Machine-learning estimates for possibly hypothetical materials.

With ML-r2SCAN meta-GGA, we obtain for the neutral point defect V_La in LaGaOS2 (#8) (La-rich growth conditions) a formation energy E_f of 11.38 eV. With ML-r2SCAN+rVV10, we obtain for PbS(110) [Fm-3m] on top of ThTe(110) [Pm-3m], fit 3 (remark: this method failed a lab check) a work of separation of 1.68 J/m2. Calculations on Pd4ZnB4 (#90) with ML-r2SCAN meta-GGA yield a formation energy of -0.10 eV per atom. Calculations on NiAl(110) on fluorite-structured CdF2(111) with ML-r2SCAN+rVV10 with HSE06 band edges yield an n-type barrier height of 0.18 eV. Calculations on Co(0001) on Li2CO3(001) (zabuyelite structure) with ML-r2SCAN+rVV10 (remark: this method failed a lab check) yield a work of separation of 0.42 J/m2. With ML-DD-RSH-CAM, we obtain for the point defect F_O in BaCO3 (#62) (remark: further charges may be stable) a (0/1+) donor level above the valence band of 5.30 eV. Calculations on Sr6Mn2RuO12 (#12) with ML-r2SCAN+U yield a formation energy of -2.65 eV per atom. Calculations on AgBiSBr2 (#63) with ML-r2SCAN meta-GGA yield a shear modulus G of 14.9 GPa. With ML-r2SCAN+rVV10, we obtain for the (01-12) face of Mn4Al5Ni5Au10 (#166) a WF of 4.71 eV. With ML-r2SCAN meta-GGA, we obtain for Zr4WC4 (#87) an estimated band gap of 0.00 eV. Calculations on Bi and Fe on each other's sites in Fe2Bi4O9 (P-3c1) (charge: 0) with ML-r2SCAN meta-GGA yield an energy required to interchange two atoms on nearby lattice sites of 1.24 eV. With ML-r2SCAN+rVV10 with HSE06 band edges, we obtain for a BP(110) [F-43m]/Si(111) [Fd-3m] stack a valence band offset of BP with respect to Si of -0.32 eV. With ML-r2SCAN on a learned potential's paths, we obtain for Na vacancy diffusion in Na2Ni3TiO6 (#12) (ion charge: 2, path: the easiest) an E_mig of 0.68 eV. Calculations on Ti13Si2S27 (P1) with ML-HSE06+D3 yield an estimated band gap of 0.42 eV. With ML-r2SCAN and r2SCAN+rVV10, we obtain for BeGa2Ag2Hg2Te7 (#2) a static k value of 14.4. Calculations on amorphous Fe64Ga17B15Mo4 with ML-r2SCAN meta-GGA (remark: a learned potential made the glass) yield a ΔE_f of 0.04 eV per atom. With ML-r2SCAN+rVV10, we obtain for a-Sn–Si–Mg–O (20.6 at.% Sn, 8.2 at.% Si, 6.8 at.% Mg and 64.4 at.% O) (remark: a learned potential made the glass) a ΔE_f of -2.20 eV per atom. Calculations on La2Rh4CuSn3 (#115) with ML-r2SCAN meta-GGA yield a formation energy of -0.70 eV per atom. With ML-r2SCAN meta-GGA, we obtain for Fe3CoNi6Ag2 (Pmmm) an ω_p of 5.83 eV. Calculations on the neutral point defect V_Ca in Ca2Zn2As3 (#12) (Ca-rich growth conditions) with ML-r2SCAN meta-GGA yield a formation energy E_f of 3.35 eV. Calculations on Li2Ga3HgBSe6 (#15) with ML-r2SCAN meta-GGA yield a shear modulus G of 16.5 GPa. With ML-r2SCAN meta-GGA, we obtain for NbRuP2 (#194) an electrical resistivity at 300 K of 44.5 μΩ·cm. Calculations on antiperovskite Ni3InC with ML-r2SCAN+rVV10 yield a shear modulus G of 70 GPa. Calculations on C5H8F4Np2O (#15) with ML-r2SCAN+rVV10 yield a hole effective mass of 34 m_0.